ML-r²SCAN+U+rVV10 predicts that VNa₂B₂ClF₁₃ (P2₁/m, No. 11) has a log moment slope with log volume of 0.0.
ML-r²SCAN gives Ti₄CuAgO₈ (titanium copper silver oxide) (R3̄m, No. 166) a log moment slope with log volume of 0.3.
ML-r²SCAN predicts that V₅Bi intermetallic (Cmmm, No. 65) has a log moment slope with log volume of 6.7.
ML-r²SCAN predicts that Cr₃CuAs (chromium copper arsenide) (Cmcm, No. 63) has a log moment slope with log volume of 0.9.
ML-r²SCAN gives HfCrSn₂ intermetallic (Cmmm, No. 65) a log moment slope with log volume of 1.1.
ML-r²SCAN gives MnNiPdAu intermetallic (I4/m, No. 87) a log moment slope with log volume of 0.4.
ML-r²SCAN+rVV10 predicts that CuVP2S6 (P1) has a log moment slope with log volume of 0.1.
ML-r²SCAN+U predicts that Cr₃Mo₂PtF₂₁ (chromium molybdenum platinum fluoride) (Cmc2₁, No. 36) has a log moment slope with log volume of 0.0.
ML-r²SCAN gives ScVInN (scandium vanadium indium nitride) (P3̄m1, No. 164) a log moment slope with log volume of 3.2.
ML-r²SCAN gives Ba₁₈In₉CoPd₆ intermetallic (P4/mmm, No. 123) a log moment slope with log volume of 0.7.
ML-r²SCAN gives Ni₄Al intermetallic (I4/m, No. 87) a log moment slope with log volume of 1.8.
ML-r²SCAN+U gives Cr₄O₃F₉ (C2, No. 5) a log moment slope with log volume of 0.2.
ML-r²SCAN+U gives Ba₂FeCrO₅ (barium iron chromium oxide) (Imma, No. 74) a log moment slope with log volume of 0.2.
ML-r²SCAN predicts that K₃DyV₂O₈ (potassium dysprosium vanadium oxide) (P3̄m1, No. 164) (remark: 4f moments left out) has a log moment slope with log volume of 0.1.
ML-r²SCAN+U gives ZnNiCl₄ (zinc nickel chloride) (P2₁/c, No. 14) a log moment slope with log volume of 0.0.
ML-r²SCAN gives SrMgCu2O4 (I4/mmm) a log moment slope with log volume of 0.1.